Learned estimates of DFT results for known or invented materials.

[ML-r2SCAN+rVV10] cubic Pd3TaSe4 in P-43m, no. 215: cohesive energy = 4.47 eV/atom
[ML-r²SCAN] monoclinic Ce2ZrO6 in P21/m, no. 11: cohesive energy = 7.17 eV/atom